According to an ML model of the study of adsorption in HSE06+D4 (starting from r2SCAN's structures), the ordered PdMg0.25Hg0.75(2 0 1) surface (P4/mmm, no. 123) has an energy of adsorption of sulfur from D4-corrected HSE06 of -1.1 eV.

According to ML-RPBE, the Cr2FeB2(1 0 1) surface (Immm, no. 71) has a S adsorption energy (RPBE) of -2.1 eV.

At the ML-RPBE level, the FeCo2(1 1 0) surface (P4/mmm, no. 123) shows a COOH adsorption energy (RPBE) of -0.8 eV.

According to an ML model of the study of adsorption in HSE06 (starting from r2SCAN+rVV10's structures), the V3Mo3Al2(10-14) surface (R32, no. 155) has an oxygen adsorption energy calculated with the HSE06 hybrid functional of -2.3 eV.

At the ML-RPBE level, the (10-14) surface of LaHfBr2 (R-3m) shows a S adsorption energy (RPBE) of -1.9 eV.

According to ML-RPBE, the CaNi2Ga2(1 1 1) surface (Fddd, no. 70) has a H adsorption energy (RPBE) of -0.4 eV.

At the ML-r2SCAN meta-GGA level, the Sc3AlC(1 0 0) surface (Pm-3m, no. 221) shows an adsorption energy E_ads of H at the r2SCAN level of -1.1 eV.

At the ML-r2SCAN meta-GGA level, the (001) surface of Ti2V2Al (I4/mmm) shows a ΔE_ads(CO) at the r²SCAN level of -3.6 eV.

At the ML model of the study of adsorption in HSE06 (starting from r2SCAN+rVV10's structures) level, the (10-14) surface of Sc2GeP (R-3m) shows a HSE06 adsorption energy of CO of -0.9 eV.

According to ML-r2SCAN meta-GGA, the (201) surface of Y2Ge2Bi (P4/mbm) has a ΔE_ads(CO) at the r²SCAN level of -0.9 eV.

According to ML-BEEF-vdW, on RPBE's structures, the Ni5PdAl2(1 0 2) surface (P4/mmm, no. 123) has a H adsorption energy (BEEF-vdW) of -0.6 eV.

At the ML-RPBE level, the Zr4N(1 1 0) surface (Cmce, no. 64) shows an OH adsorption energy (RPBE) of -2.3 eV.